Estimated by a model fitted to DFT

formula & system & functional & result \\
\hline
4H-carborundum & vanadium substitutional on silicon adjacent to a tin substitutional on silicon & ML-HSE06 & binding energy (positive if they attract) (Sn_Si(0) + vanadium_Si(+1) → Sn_Si–vanadium_Si(+1)) 0.12 eV \\
wurtzite GaN & complex of Be on the Ga site and a Cl_i interstitial & ML-HSE06 & association energy for Be_Ga(0) + Cl_i(+1) → Be_Ga–Cl_i(+1) 1.46 eV \\